Properties predicted by machine learning.

Calculations on scandium aluminum boride (Sc2Al4B5) [R-3m] with ML-DFT (r2SCAN) yield an estimated energy gap of 0.00 eV.